formula	space group	method	700–1350 nm absorption cross section per volume of a sphere in water in the small-particle limit [μm²/μm³]
NiRuLi	F-43m, No. 216	ML-r2SCAN	2.74